Learned estimates of DFT results for materials that may not exist (not calculations).

According to an ML model of the study of adsorption in HSE06 (starting from r²SCAN's structures), the (10-11) surface of Zr2W3Si [P63/mmc] has an E_ads(H) from HSE06 of -1.1 eV. At the ML-RPBE level, the (0001) facet of hexagonal scandium titanium nitride (ScTi₂N₃) [P6₃/mmc, hexagonal] shows an E_ads(H) from RPBE of -1.0 eV. At the ML-RPBE level, the (100) surface of PaOs [Cmcm] shows an E_ads(O) from RPBE of -1.8 eV. At the ML-RPBE level, the (111) surface of Ti2Si [Fddd] shows an E_ads(H) from RPBE of -0.9 eV. At the ML-RPBE level, the (110) surface of DyMgAg2 [Fm-3m] shows an E_ads(S) from RPBE of -2.6 eV. At the ML-DFT (r2SCAN) level, the (001) facet of monoclinic intermetallic Pd₂Pt₅ [C2/m, monoclinic] shows a DFT-r2SCAN CO adsorption energy of -1.8 eV. According to an ML model of the study of adsorption in HSE06 (starting from r²SCAN+rVV10's structures), the (102) surface of BeZnTe2 [I-42d] has an E_ads(S) from HSE06 of 0.4 eV. At the ML-DFT (r2SCAN) level, the (110) facet of cubic intermetallic NbW₂Mo [F4̄3m, cubic] shows a DFT-r2SCAN NH₃ adsorption energy of -1.1 eV.